According to ML-HSE06 + spin-orbit coupling, the interface of Ga with Cd0.625Mg0.375S, coherently strained to (001)-oriented Si has a predicted band gap of Ga of 0.82 eV.
According to ML-HSE06 + spin-orbit coupling, the interface of In0.4375Al0.375Ga0.1875P with InP, coherently strained to (001)-oriented Al0.875Ga0.125As has a predicted band gap of In0.4375Al0.375Ga0.1875P of 2.15 eV.
At the ML-HSE06 + spin-orbit coupling level, the interface of In0.125Al0.875As0.25Sb0.75 with Al0.5Ga0.5Sb, coherently strained to (001)-oriented Al0.5625Ga0.4375Sb shows a predicted band gap of In0.125Al0.875As0.25Sb0.75 of 1.41 eV.
According to ML-HSE06 + spin-orbit coupling, the interface of In0.1875Al0.8125Sb with In0.9375Ga0.0625As, coherently strained to (001)-oriented InAs0.5625Sb0.4375 has a predicted band gap of In0.1875Al0.8125Sb of 1.41 eV.